Estimates for ideal, clean interfaces

{"formula": "LiO (0001)/CaGa₄O₇ (100) stack", "xc": "estimated r2SCAN+rVV10", "work of separation per unit area [J/m2]": 1.3}
{"formula": "LaTe (100)/Ni (110) stack", "xc": "estimated r2SCAN+rVV10", "work of separation per unit area [J/m2]": 2.5}
{"formula": "Cu₂ZnGeSe₄ (001)/CuScS₂ (112̄0) stack", "xc": "estimated r2SCAN+rVV10", "work of separation per unit area [J/m2]": 0.6}
{"formula": "NbAs (103)/CoSi₂ (110) stack", "xc": "estimated r2SCAN+rVV10", "work of separation per unit area [J/m2]": 2.4}
{"formula": "PdHg (111)/Cs (100) stack", "xc": "estimated r2SCAN+rVV10", "work of separation per unit area [J/m2]": 1.3}
{"formula": "Pm-3n Nb3Pt(111) on P63/mmc PtSb(10-11)", "xc": "estimated r2SCAN+rVV10", "work of separation per unit area [J/m2]": 3.8}
{"formula": "Ni₃P (110)/PbS (110) stack", "xc": "estimated r2SCAN+rVV10", "remark": "this method failed a lab check: work of separation", "work of separation per unit area [J/m2]": 1.3}
{"formula": "P63/mmc Tm(10-11) on P63/mmc Ru(10-10)", "xc": "estimated r2SCAN+rVV10", "work of separation per unit area [J/m2]": 4.4}
{"formula": "rhombohedral GeTe (112̄0)/CuBS₂ (101) stack", "xc": "estimated r2SCAN+rVV10", "work of separation per unit area [J/m2]": 1}
{"formula": "Ta₂AlC (0001)/NiSb (101̄0) stack", "xc": "estimated r2SCAN+rVV10", "work of separation per unit area [J/m2]": 3.3}
{"formula": "NbO (110)/Li₃NbO₄ (110) stack", "xc": "estimated r2SCAN+rVV10", "remark": "this method failed a lab check: work of separation", "work of separation per unit area [J/m2]": 1.5}
{"formula": "LaOBr (001)/ThOS (001) stack", "xc": "estimated r2SCAN+rVV10", "work of separation per unit area [J/m2]": 0.7}